Estimates for ideal, clean interfaces

Fm-3m LaS(100) on P63/mmc C(0001)
functional: ML-r2SCAN+rVV10
work of separation (WoS): 0.52 J/m^2

Pnma TcP3(100) on R-3c Cr2O3(10-11)
functional: ML-r2SCAN+rVV10
work of separation (WoS): 1.88 J/m^2

cubic HfRu(111) covered by tetragonal Ta2B(001)
functional: ML-r2SCAN+rVV10
work of separation (WoS): 4.91 J/m^2

orthorhombic Sr2Si(100) covered by orthorhombic MgGeN2(100)
functional: ML-r2SCAN+rVV10
work of separation (WoS): 1.58 J/m^2

Cmcm TiSi2(021) on R-3m MoB2(01-12)
functional: ML-r2SCAN+rVV10
work of separation (WoS): 2.89 J/m^2

rock-salt MgO(100) covered by hexagonal CrSi2(10-10)
functional: ML-r2SCAN+rVV10
work of separation (WoS): 1.01 J/m^2

α-B6O(10-11) covered by orthorhombic SnS(100)
functional: ML-r2SCAN+rVV10
work of separation (WoS): 1.65 J/m^2

C2/c Ta6S(10-1) on Pa-3 PdAs2(110)
functional: ML-r2SCAN+rVV10
work of separation (WoS): 2.92 J/m^2

cubic VN(100) covered by orthorhombic RuB2(110)
functional: ML-r2SCAN+rVV10
work of separation (WoS): 1.97 J/m^2

hexagonal Ta2AlC(0001) covered by cubic LaMg2(111)
functional: ML-r2SCAN+rVV10
work of separation (WoS): 3.41 J/m^2

orthorhombic LaOS(110) covered by hexagonal MnTe(0001)
functional: ML-r2SCAN+rVV10
work of separation (WoS): 0.6 J/m^2

cubic Fe(110) covered by orthorhombic BaPd(010)
functional: ML-r2SCAN+rVV10
work of separation (WoS): 1.4 J/m^2

Im-3m W(110) on Cmcm YGe3(021)
functional: ML-r2SCAN+rVV10
work of separation (WoS): 3.46 J/m^2

tetragonal MgF2(101) covered by hexagonal HfB2(0001)
functional: ML-r2SCAN+rVV10
remark: this method failed a lab check: work of separation
work of separation (WoS): 1.5 J/m^2

RuAl(110)/rutile-type TiO2(110) interface
functional: ML-r2SCAN+rVV10
remark: this method failed a lab check: a work of adhesion's change between two substrates
interfacial cleavage energy: 1.64 J/m^2

perovskite YScO3(110) covered by trigonal CaZn2As2(0001)
functional: ML-r2SCAN+rVV10
work of separation (WoS): 1 J/m^2

orthorhombic PdSi(111) covered by cubic V3Ge(110)
functional: ML-r2SCAN+rVV10
work of separation (WoS): 4.69 J/m^2

monoclinic ZrTe3(10-1) covered by α-V2C(111)
functional: ML-r2SCAN+rVV10
work of separation (WoS): 2.64 J/m^2

P63/mmc Ti(0001) on P4/nmm SrHCl(001)
functional: ML-r2SCAN+rVV10
remark: this method failed a lab check: work of separation
work of separation (WoS): 0.66 J/m^2

bcc W(100) covered by cubic TiRu(111)
functional: ML-r2SCAN+rVV10
work of separation (WoS): 5.4 J/m^2

tetragonal Ta2Si(112) covered by α2-Ti3Al(0001)
functional: ML-r2SCAN+rVV10
work of separation (WoS): 4.45 J/m^2

cubic Na2Se(111) covered by hexagonal Sc5Ge3(0001)
functional: ML-r2SCAN+rVV10
remark: this method failed a lab check: work of separation
work of separation (WoS): 1.12 J/m^2

α-Ti3AlC2(0001) covered by hexagonal TaSi2(10-10)
functional: ML-r2SCAN+rVV10
work of separation (WoS): 4.09 J/m^2

bcc K(110) covered by β-Mo2N(001)
functional: ML-r2SCAN+rVV10
work of separation (WoS): 0.84 J/m^2